Q: What does ML-DFT (r2SCAN) give for LaCu2AlSn [P4/nmm]?
A: The Drude plasma frequency is 4.73 eV.

Task: estimate the ML-DFT (r2SCAN) result for AgGe5Te6 [C2/m, #12].
Answer: Drude plasma frequency 3.53 eV

Task: estimate the ML-DFT (r2SCAN) result for CaLa4Ga4Sn3Ge4 [Amm2, #38].
Answer: Drude plasma frequency 3.45 eV

Q: What does ML-DFT (r2SCAN) give for Rh2PtAl3 [P6_3/mmc, #194]?
A: The Drude plasma frequency is 5.00 eV.